Approximate values from a learned model for real and hypothetical materials.

ML-DFT-r2SCAN predicts that a (150)-oriented Y2AuN surface (Cmcm) has a surface energy of 1.11 J/m2.
ML-HSE06+SOC gives GaAs/In0.875Ga0.125P on GaAs(110) (remark: this method failed a lab check) a conduction band lineup (second layer measured from the first layer) of -0.06 eV.
ML-DFT-PBEsol gives Ba2Ge (Pnma) an estimated band-gap energy of 0.03 eV.
ML-r2SCAN+rVV10 predicts that Si(111) [Fd-3m] deposited on CdCl2(0001) [R-3m] (remark: this method failed a lab check) has an interfacial work of separation of 0.29 J/m2.
ML-DFT-r2SCAN gives Pb2FeNpO6 (P21/c) an ion-clamped dielectric constant of 7.12.
ML-r2SCAN with HSE06 band edges predicts that a beryllium dopant on an aluminum site in Mg3Al14O24 (Cm) (defect formation energy minimized over growth conditions) (remark: further charges may be stable) has an energy of defect formation with the Fermi level at the gap centre of 0.30 eV.
ML-r2SCAN+U predicts that Ti4MnNiO10 (P21) has a bulk modulus of 192 GPa.
ML-r2SCAN on a learned potential's paths predicts that Al migration by the interstitial mechanism in Al27P26N (F-43m) (charge: 3, path: the easiest) has a diffusion energy barrier of 1.69 eV.
ML-r2SCAN+rVV10 gives CoAl(110)/B-ended ScB2(11−21) (remark: this method failed a lab check) an interfacial work of separation of 4.04 J/m2.
ML-DFT-r2SCAN gives Ti2NiRh2PtAl2 (Cmmm) a plasma energy of 3.17 eV.
ML-DFT-r2SCAN predicts that a neutral O vacancy in Ta2CO (P63/mmc) (O-rich) has a formation energy E_f of 4.21 eV.
ML-r2SCAN+rVV10 with HSE06 band edges gives Fd-3m Mg2GeO4(110) on R-3 SbI3(10-11) a valence band lineup (film measured from the substrate) of -2.23 eV.
an ML model of a dielectric-dependent hybrid+SOC predicts that β-(AlxIn1−x)2O3 (x = 0.75)/β-(InxGa1−x)2O3 (x = 0.125) grown on β-Ga2O3(001) (remark: this method failed a lab check) has a conduction band lineup (second layer measured from the first layer) of -0.95 eV.
ML-DFT-r2SCAN gives Ta15Ga3Ni4O2 (C2221) an estimated band-gap energy of 0.00 eV.
ML-DFT-r2SCAN gives ScTi7Ga14Ir15Pt2 (Amm2) an elastic shear modulus of 97 GPa.
ML-DFT-r2SCAN predicts that Ti alloyed with Ca (T = 450 K) has a segregation free energy at grain boundaries (ΔF_seg) of -0.35 eV.